Output of a DFT surrogate for real and hypothetical materials (not simulated directly)

compound; symmetry; case; method; remark; E(0/−) - E_VBM [eV]
orthorhombic LuBO2Se; Cmc21, #36; selenium on the boron site; ML-r2SCAN with HSE06 band edges; further charges may be stable; 1.23
AlP; F-43m; Si on Al's site; ML-r2SCAN with HSE06 band edges; further charges may be stable; 2.43
K2LaSb3O10; Pnn2; interstitial O; ML-hybrid DFT (HSE06); further charges may be stable; 2.25
tetragonal TiWFe4BeSi; I41md, #109; zinc on the silicon site; ML-hybrid DFT (HSE06); further charges may be stable; 0.21